Formula  Symmetry  System  Functional  Remark  Result
glassy Si–B–La–O (24.3 at.% Si, 7.4 at.% B, 3.5 at.% La and 64.9 at.% O)  -  -  ML-r²SCAN+rVV10  a learned potential made the glass  ρ 2.63 g/cm³
Sn2In3Mg3  No. 47  -  ML-r2SCAN  -  shear modulus 10.6 GPa
Co7Fe7Ta16Sc7B29  No. 139  -  ML-r2SCAN  -  free-carrier plasma frequency 1.89 eV
Co2LaRaO5(2 0 -1) slab  No. 12  from the bulk band edges  ML-HSE06  -  ionisation energy 4.47 eV
HfBiSe2  No. 166  -  ML-PBEsol  -  incompressibility 59 GPa
β-silicon nitride-structured Si3N4 (10−10) covered by CuPd (110)  -  -  ML-r²SCAN+rVV10 with HSE06 band edges  -  n-type Schottky barrier height 3.90 eV
SrMn2P2O8  No. 2  -  ML-r²SCAN+U  without LO-TO splitting  highest optical phonon frequency at Γ 1138 1/cm
Nb3Mg on amorphous Al2O3  -  -  ML-r2SCAN  a learned potential made the glass  unrelaxed work of adhesion 1.95 J m-2
glassy Na–Ta–O–N (38.1 at.% Na, 13.4 at.% Ta, 40.8 at.% O and 7.8 at.% N)  -  -  ML-r²SCAN+rVV10  a learned potential made the glass  modulus of elasticity 47.7 GPa
Cu2Rh4Hf2B  No. 132  -  ML-r2SCAN  -  incompressibility 213 GPa
MnCo6As4  P-6m2  neutral As vacancy, As-rich  ML-r2SCAN  -  energy of formation 1.91 eV
Cu4IrTa  No. 216  neutral Ta vacancy, Ta-rich  ML-r2SCAN  -  energy of formation 2.62 eV
MgSiN2 (100) covered by Rh (001)  -  -  ML-r²SCAN+rVV10  this method failed a lab check  separation work 2.82 J m-2
PH9C12N  No. 1  -  ML-r²SCAN+rVV10  -  heat of formation 0.06 eV per atom
glassy Nb–Al–Bi–Hf–O (15.6 at.% Nb, 8.7 at.% Al, 6.7 at.% Bi, 2.3 at.% Hf and 66.7 at.% O)  -  -  ML-r²SCAN+rVV10  a learned potential made the glass  modulus of elasticity 82 GPa
glassy GeSbTeSe (atomic ratio Ge:Sb:Te:Se = 13:13:59:15)  -  -  ML-r2SCAN  a learned potential made the glass  εs 29.3